Estimates, from a fitted model

compound | ML-estimated lattice parameter a [Angstrom]
LaAl4Pd2 [P4/ncc, No. 130]: 7.51
Cd0.96Ni0.04Te [P63mc, No. 186]: 4.884
CeNiS [P-62m, No. 189]: 5.129
GdZnCuP2 [P-3m1, No. 164]: 3.985
Ba3FeF8 [Fm-3m, No. 225]: 6.65
TiGe2Pd2 [I4/mmm, No. 139]: 4.333
LuFe1.21Ni0.79Si2 [I4/mmm, No. 139]: 3.889
Sb3S4 [I-43d, No. 220]: 7.55
SrBe2H8Os [P42/mmc, No. 131]: 5.626
W3Sb [I-42m, No. 121]: 5.846
NaPt4As3O12 [R3c, No. 161]: 10.10
VCuPO [P4/nmm]: 3.492
Tb6Mg(GeSe7)2 [P63, No. 173]: 10.05
NaErZnAs2 [P3m1, No. 156]: 4.213
Na3ScCl6 [P-31c, No. 163]: 8.58
NaGa(CN)4 [P-43m, No. 215]: 7.20
Lu6FeBi2 [P-62m, No. 189]: 8.34
CoRhY0.08Mn0.92Ga [Fm-3m, No. 225]: 6.135
CuBiMoO [P4/nmm, No. 129]: 4.177
YHf13 [Fm-3c]: 8.46
Nd3Rh29Si4B10 [P4/nmm]: 9.70
Pr6Mg18.4Sr4.6C [Fm-3m, No. 225]: 13.68
LiAu2Ge [Fm-3m, No. 225]: 6.35
Cd2SnS4 [I4/mmm, No. 139]: 9.28